{"compound": "amorphous SiO2–HfO2 dielectric stack incorporating a layer of Yb–Y–O with cation fractions of 75% Yb and 25% Y", "method": "ML-DFT-r2SCAN", "remark": "a learned potential made the glass; this method failed a lab check; the HfO2 is largely crystalline", "change in threshold voltage [V]": -0.297}
{"compound": "GaSb (110)/Tb2O2Te (101) heterointerface", "method": "ML-r2SCAN+rVV10 with HSE06 band edges", "remark": "4f levels left out", "valence band step from Tb2O2Te to GaSb [eV]": 0.18}
{"compound": "2L-AcAgP2Se6", "method": "ML-r2SCAN+rVV10", "remark": "this method failed a lab check", "W_sep [J m-2]": 0.264}
{"compound": "amorphous Si58La35Al7 oxide", "method": "ML-DFT-HSE06", "remark": "a learned potential made the glass", "estimated electronic band gap taking tail states into account [eV]": 5.78}
{"compound": "non-crystalline SiO2-Sc2O3 (molar ratio 73.4:26.6)", "method": "ML-DFT-r2SCAN", "remark": "a learned potential made the glass", "energy of formation (E_form) [eV/atom]": -3.20}
{"compound": "Cr3Hf gate on a-ZrO2, with 7 interfacial O atoms per nm²", "method": "ML-DFT-r2SCAN", "remark": "a learned potential made the glass", "unrelaxed W_sep [J m-2]": 3.33}
{"compound": "P212121 BaSiO3(001) on P63/mmc BaNiO3(10-10)", "method": "ML-r2SCAN+rVV10 with HSE06 band edges", "valence band step from BaNiO3 to BaSiO3 [eV]": -0.22}
{"compound": "2L-ZrTeS", "method": "ML-r2SCAN+rVV10", "remark": "this method failed a lab check", "W_sep [J m-2]": 0.283}
{"compound": "hexagonal CdS (11-20)/Sr2NI (0001) heterointerface", "method": "ML-r2SCAN+rVV10 with HSE06 band edges", "valence band step from Sr2NI to CdS [eV]": -0.53}
{"compound": "non-crystalline MgO-doped Bi2O3 (18.2 mol% MgO)", "method": "ML-DFT-r2SCAN", "remark": "a learned potential made the glass", "zero-frequency dielectric constant": 24.2}
{"compound": "Sc8CTe4S3(10-11) surface", "space_group": "R-3m", "method": "ML-DFT-r2SCAN", "oxygen adsorption energy calculated with the r²SCAN functional [eV]": -2.56}
{"compound": "CuSrSi2P3", "space_group": "P2_1/m", "method": "ML-DFT-r2SCAN", "optical permittivity ε_opt": 9.5}